Note: every value here is a machine-learned estimate of the named method's result; none was calculated or measured. Some random noise has been added.

Our ML-predicted HSE06 estimate of the neutral-pair binding energy (positive when the pair is more stable than its separate neutral parts) for interstitial H adjacent to Hf occupying one Zn site in zinc-blende ZnTe is 1.9 eV.
Estimated pair binding strength (energy by which the neutral pair lies below its separate neutral constituents) for interstitial Al immediately neighbouring Na at an interstitial site in cuprite Cu2O (ML-predicted HSE06): 1.9 eV.
ML-predicted HSE06 binding energy for the Sr_La substitutional defect immediately neighbouring the Co interstitial in hexagonal La2O3 (remark: all defects neutral): 4.42 eV.
At the ML-predicted HSE06 level, the pairing energy (isolated neutral defects minus neutral pair, positive if bound) for one Na atom in an interstitial position immediately neighbouring Au at a site normally held by Be in wurtzite BeO is 6.6 eV.
Result for the nearest-neighbour configuration of the F_C substitutional defect and Ti occupying one Si site in 4H-SiC, ML-predicted HSE06 level, pair binding strength (energy by which the neutral pair lies below its separate neutral constituents): 1.49 eV.
Our ML-predicted HSE06 estimate of the neutral-state binding energy for Na at an interstitial site adjacent to a single Cl atom replacing Se in zinc-blende ZnSe is 1.10 eV.
Here the pair binding energy (neutral charge states, negative if unbound) for the 1NN complex of one Ta atom in an interstitial position with Al on the Sr sublattice in SrTiO3 (I4/mcm) is given by ML-predicted HSE06 as 3.6 eV.
The short answer is that the ML-predicted HSE06 pair binding strength (energy by which the neutral pair lies below its separate neutral constituents) for a complex of Pt substituting for N and C at a site normally held by O at nearest-neighbour separation in orthorhombic Si2N2O is 1.5 eV.
Q: What is the ML-predicted HSE06 defect-pair binding energy for Te on the C sublattice and an extra F atom between lattice sites on neighbouring sites in 4H-SiC (remark: all defects neutral)? A: about 2.9 eV.
